Estimates for ideal, clean interfaces

ML-predicted r2SCAN+rVV10 gives TaIr₃ (100) covered by Cr₅B₃ (001) a work of interfacial separation of 6.63 J m⁻².

ML-predicted r2SCAN+rVV10 predicts that the interface between Y (0001) and ScB₂ (101̄1) (remark: this method has passed no lab check, and failed one on pairs that react) has a work of separation (WoS) of 2.68 J m⁻².